Estimates, from a fitted model

# ML-estimated in-plane lattice constant [Å]; ML-estimated energy of formation [eV/atom]; ML-estimated atomic volume Ω [Å³/atom]; ML-estimated thermal conductivity [W/(m K)]
Y0.5Tm0.5PO4 (I4_1/amd, #141), 7.03 -3.40 11.90 7.2
BaZnCo4O8 (Fd-3m), 8.02 -1.70 11.14 3.9
Mg0.4Ba1.6NiCuS4 (Fm-3m, #225), 6.42 -1.31 21.1 1.0
NO4Tm (I4_1/amd, #141), 6.57 -1.77 11.68 4.1
Y3Sc2Ni3O12 (Ia-3d, #230), 9.77 -2.89 11.40 3.4
HfFe12 (Im-3), 8.53 -0.06 12.67 18
Rb2MnH9 (P-62m, #189), 8.89 -0.12 13.75 1.7
CoSe0.83S0.17 (P4/nmm), 4.300 -0.35 16.84 4.9
NdSc0.81Ho0.09Sb (I4/mmm, #139), 4.514 -1.05 27.0 4.8
K3Ag3P2 (R-3m, #166), 5.913 -0.34 26.4 1.2
GdIr2Ge2 (I4/mmm, #139), 4.171 -0.81 17.48 16
PbMo0.3W0.7O4 (I4_1/a, #88), 5.561 -1.89 14.98 1.4
TaBa2 (Fd-3m, #227), 7.03 0.22 41.3 4.3
VHg (Pm-3m, #221), 3.082 0.12 16.79 23
LaGa4 (I4/m, #87), 4.868 -0.52 20.4 23
Co4OsAs (F-43m, #216), 7.47 -0.05 12.11 6.3